Estimated by a model fitted to DFT

[estimated HSE06] monoclinic HfO2 [P21/c], interstitial Li next to interstitial O: association energy for neutral defects (> 0 is attractive) = 3.19 eV
[ML-estimated HSE06] SiC [P63mc], W migration by the vacancy mechanism, 4H, on Si's site, paired with a vacancy of Si, charge +2: migration barrier = 5.78 eV